# Machine-learning estimates for materials that may not exist

Calculations on NiSnTe [P213] with ML-r2SCAN+rVV10 yield a ρ of 8.16 g/cc.
With ML-r2SCAN meta-GGA, we obtain for GaTaO$_4$ [C2/m] a v$_l$ of 6.34 km s⁻¹.
With ML-r2SCAN meta-GGA, we obtain for Sc5Nb10In3Cu12 [P4/mmm] a Pugh ratio (K/G) of 2.58.
With ML-r2SCAN+U, we obtain for K$_3$Sr$_2$UO$_6$ [C2/m] a magnetisation μ$_{0M}$ of 0.060 T.
Calculations on SrYAu$_2$Zn$_2$ [P-3m1] with ML-r2SCAN meta-GGA yield a cohesive energy of 3.30 eV/atom.
Calculations on Ta$_2$CSb$_2$ [R-3m] with ML-HSE06 hybrid DFT yield an estimated band gap with SOC of 0.00 eV.
Calculations on CaRhO$_3$ [P6$_3$22] with ML-r2SCAN meta-GGA yield a vibrational Helmholtz free energy at 200 K of 55.3 meV atom⁻¹.
With ML-r2SCAN meta-GGA, we obtain for CeV3B2 [P6/mmm] a ρλ of 15.3 ×10⁻¹⁶ Ω m².
With ML-HSE06 hybrid DFT, we obtain for Cs12Ca5PoN24 [P1] a magnetic moment of 0.001 Bohr magnetons per atom.
With ML-r2SCAN meta-GGA, we obtain for CrRhO3 [P3] a ρ of 6.71 g/cc.
With ML-r2SCAN meta-GGA, we obtain for Zr2CuAsSi3 [Cmcm] a density of states at the Fermi level of 0.237 per eV per atom.
Calculations on NaNiSi [P4/nmm] with ML-r2SCAN+rVV10 yield an elastic constant C$_{66}$ of 44.8 GPa.